Estimated by a model fitted to DFT

Sr (001)–Ta-terminated tungsten carbide-structured TaN (0001) interface
functional: estimated r2SCAN+rVV10
remark: this method has passed no lab check, and failed one on pairs that react
interface separation energy: 2.14 J/m2

ZrGe (010) [Pnma] on top of Rb2TeCl6 (100) [Fm-3m]
functional: estimated r2SCAN+rVV10
remark: this method failed a lab check: work of separation
work of separation per unit area: 0.83 J/m2